Estimates, from a fitted model

For each compound: ML-estimated band gap [eV]; ML-estimated melting point [K]; ML-estimated optical dielectric constant
NiSnO3 2.75 2100 4.11
ErNaNiP₄O₁₃ 5.08 1300 2.62
Li2SrSnSe4 (I-42m) 2.24 1200 5.4
EuBr₃ (europium(III) bromide) 2.45 880 4.34
CuBS₁.₆Se₀.₄ 3.33 1300 7.2
BaGaAgMo2S7 1.62 1400 7.1
LiIn₂KSe₄ 2.48 1100 5.1
Li₀.₉Rb₀.₁Br 7.17 780 2.92
Rb₃Nb₂NaSe₁₁ 1.69 910 5.6
Fe4P2O11 2.16 1500 4.72
PtSe 0.76 1500 12.1
Mn₃Ta₁.₉₈Nb₀.₀₂O₈ 3.11 1800 4.42
Zn(BiI3)2 1.62 640 7.1
Mn₀.₀₆P₂Ni₀.₉₄Se₆ 1.24 830 8.9
In₁.₉Cr₀.₁S₃ 1.99 1300 6.8
Sm2Ti2Se4S3 0.39 1500 11.9
Rb₂GeSnS₄ 2.60 970 4.75
Zn₀.₉₆Hg₀.₀₄Te 2.00 1400 7.4
Zr4Sb3I3Cl4 0.99 1100 8.2
CeS1.8Se0.2 1.98 1800 7.5
PtBr (platinum monobromide) 1.22 780 8.0
TbSbS3 1.47 1300 8.5
CuLiMoO₄ 2.17 1100 4.36
Tl₂CoCuGe₃O₁₁ 2.41 1300 4.04